Estimated by a model fitted to DFT

ML-predicted HSE06 predicts that an Al–Sb defect pair (Al_Si–Sb_C) in 4H-silicon carbide (remark: shallow levels aren't counted) has a (+1/0) level relative to the valence band maximum of 0.67 eV.
ML-HSE06 predicts that a La–S defect pair (La_Hf–S_O) in orthorhombic HfO2 (hafnia) (Pca2_1, no. 29) (remark: shallow levels aren't counted) has a (+1/−1) level relative to the valence band maximum of 2.27 eV.